ML-r2SCAN+rVV10 gives H₁₀C₄Xe₃Br₆NCl in P1̄ a hole eff. mass of 3.4 m0. ML-r2SCAN+rVV10 predicts that C₉H₂₀Br₅N in I4̄ has a hole eff. mass of 6.4 m0. ML-r2SCAN+rVV10 gives Rb3BiBr6 in P21/c a hole eff. mass of 7.8 m0. ML-r2SCAN+rVV10 gives CoTl₄Mg₂NaSe₆ in Cc a hole eff. mass of 1.66 m0.